# Properties predicted by machine learning for possibly hypothetical materials (not calculations)

ML-hybrid DFT (HSE06) run on amorphous Sb8Te92 (remark: a learned potential made the glass) finished: predicted gap without tail states = 1.05 eV
ML-hybrid DFT (HSE06) run on melt-quenched amorphous Al0.5Si0.28Y0.22O1.64 (remark: a learned potential made the glass) finished: predicted gap with tail states = 5.54 eV
ML-r²SCAN+D3 run on melt-quenched amorphous Ga7Ge38Se55 (remark: a learned potential made the glass) finished: predicted gap without tail states = 1.64 eV
ML-r²SCAN+D3 run on amorphous Si21Ge71Se8 (remark: a learned potential made the glass) finished: predicted gap without tail states = 1.41 eV
ML-hybrid DFT (HSE06) run on melt-quenched amorphous Si0.89Sr0.11OxNy (N/(N+O) = 0.13) (remark: a learned potential made the glass) finished: predicted gap with tail states = 4.72 eV
ML-r²SCAN+D3 run on melt-quenched amorphous As15S61Sb17Si7 (remark: a learned potential made the glass) finished: predicted gap without tail states = 2.11 eV
ML-DFT (r2SCAN) run on amorphous Ta76As24 oxynitride with 17% N (remark: a learned potential made the glass) finished: predicted gap with tail states = 2.77 eV
ML-hybrid DFT (HSE06) run on melt-quenched amorphous Al0.61Sc0.28Si0.07Ti0.04O1.555 (remark: a learned potential made the glass) finished: predicted gap with tail states = 4.85 eV
ML-hybrid DFT (HSE06) run on amorphous Ge25Sb30Si7Te38 (remark: a learned potential made the glass) finished: predicted gap without tail states = 1.25 eV
ML-hybrid DFT (HSE06) run on melt-quenched amorphous Si0.68Sc0.16Mg0.16O1.76 (remark: a learned potential made the glass) finished: predicted gap with tail states = 5.63 eV
ML-hybrid DFT (HSE06) run on amorphous Mo51Ge11Se21S17 (remark: a learned potential made the glass) finished: predicted gap without tail states = 2.51 eV
ML-hybrid DFT (HSE06) run on amorphous As30Si5S65 (remark: a learned potential made the glass) finished: predicted gap without tail states = 2.88 eV
ML-hybrid DFT (HSE06) run on amorphous Si86Co9Ti5 oxynitride with 20% N (remark: a learned potential made the glass) finished: predicted gap with tail states = 3.58 eV
ML-r²SCAN+D3 run on melt-quenched amorphous As20Sb23Si10Te47 (remark: a learned potential made the glass) finished: predicted gap without tail states = 1.11 eV
ML-DFT (r2SCAN) run on melt-quenched amorphous Sc0.49Si0.26Ti0.25OxNy (N/(N+O) = 0.23) (remark: a learned potential made the glass) finished: predicted gap with tail states = 2.52 eV
ML-DFT (r2SCAN) run on melt-quenched amorphous Si0.4La0.31Sc0.29OxNy (N/(N+O) = 0.3) (remark: a learned potential made the glass) finished: predicted gap with tail states = 3.12 eV